Hf (0001)/PdCoO₂ (01−12) interface / ML-r2SCAN+rVV10 (remark: this method failed a lab check) / work of separation: 4.83 J/m2
1L-GaTe/Pb (110) / ML-r2SCAN+rVV10 with HSE06 band edges (remark: this method failed a lab check) / Schottky barrier Φn: 0.43 eV
amorphous As36Se64 / ML-r2SCAN+D3 (remark: a learned potential made the glass) / formation energy per atom: -0.01 eV atom⁻¹
Ni₂In₃ (01-11)/Ge (100) Schottky contact / ML-r2SCAN+rVV10 with HSE06 band edges (remark: this method failed a lab check) / Schottky barrier Φn: 0.67 eV
pyrite-type rhodium ditelluride(201) surface / ML-r²SCAN / E_vac − EF: 4.77 eV
Mg14 O16 Sr1 Zn1 (P4/mmm, no. 123) / ML-r²SCAN / estimated VBM–CBM gap: 3.85 eV
KNiF₃ (100) deposited on Ba₂In₂O₅ (100) / ML-r2SCAN+rVV10 with HSE06 band edges / valence band offset (KNiF₃ relative to Ba₂In₂O₅): -2.99 eV
BaMg3(CO3)4 (R32), F on O's site, in the growth that favours it most / ML-r2SCAN with HSE06 band edges (remark: further charges may be stable) / defect formation energy with EF halfway between the VBM and CBM: 2.25 eV
disodium disulfate (Na₂S₂O₇) (C2, no. 5), (021) surface plane / ML-r²SCAN / surface energy γ: 0.28 J/m2
Nb₆C₅ contact to Si (110) / ML-r2SCAN with HSE06 band edges (remark: this method failed a lab check) / Schottky barrier Φn: 0.35 eV
PbSn0.5Ti0.5O3/Ca0.5Pb0.5SnO3 on BaSnO3(001) / an ML model of a dielectric-dependent hybrid+SOC (remark: this method failed a lab check) / conduction band offset (Ca₀.₅Pb₀.₅SnO₃ relative to PbSn₀.₅Ti₀.₅O₃): -0.13 eV
Zr2MnPd (P4/mmm) / ML-r²SCAN / E_form: -0.36 eV atom⁻¹
a-SiO₂/a-HfO₂ interface with SmO_x interlayer / ML-r²SCAN (remark: a learned potential made the glass; this method failed a lab check; the HfO2 is largely crystalline) / threshold-voltage change (ΔVTH): -0.492 V
TaNb3 (Pm-3m), neutral Ta vacancy, Ta-rich / ML-r²SCAN / energy of formation: 3.08 eV
Al1 As1 Be1 Se1 (R3m, no. 160) / ML-HSE06, on the structure from r2SCAN+rVV10 / electronic contribution to the relative permittivity at the HSE06 level: 6.78
Fm-3m NaCl(110) on Fm-3m CaSe(100) / ML-r2SCAN+rVV10 with HSE06 band edges / valence band offset (NaCl relative to CaSe): -3.07 eV
Pbam Y4C5(010) on P6/mmm LaCu2(0001) / ML-r2SCAN+rVV10 (remark: this method failed a lab check) / work of separation: 2.69 J/m2
interface of β-Al₀.₇₅Ga₁.₂₅O₃ with β-Al₀.₅In₀.₅GaO₃ on β-Al₁.₂₅In₀.₅Ga₀.₂₅O₃(−201) / an ML model of a dielectric-dependent hybrid+SOC (remark: this method failed a lab check) / conduction band offset (β-Al₀.₅In₀.₅GaO₃ relative to β-Al₀.₇₅Ga₁.₂₅O₃): -0.39 eV
glassy B₆₉Si₁₄N₁₁H₆ (ρ = 2.370 g/cm³) / ML-r2SCAN+rVV10 (remark: a learned potential made the glass) / modulus of elasticity: 243 GPa
O6 P2 Rb1 Sb1 (P2₁, no. 4) / ML-r²SCAN / CBM effective mass: 2.38 m_0
In2 O6 Sc1 Y1 (R3, no. 146), temperature: 300 / ML-r²SCAN / κL (avg., isotopically pure, 300 K, r2SCAN-BTE): 9.8 W/m·K
Cd0.625Mg0.375S0.1875Se0.8125/In0.6875Al0.3125As on InP(001) / ML-HSE06+SOC (remark: this method failed a lab check) / conduction band offset (In₀.₆₈₇₅Al₀.₃₁₂₅As relative to Cd₀.₆₂₅Mg₀.₃₇₅S₀.₁₈₇₅Se₀.₈₁₂₅): -0.03 eV
Ho2 O4 Si1 Te1 (P2/m, no. 10) / ML-r²SCAN / E_form: -3.20 eV atom⁻¹
B1 O9 W1 Y3 (P6₃, no. 173) / ML-HSE / E_form: -3.15 eV atom⁻¹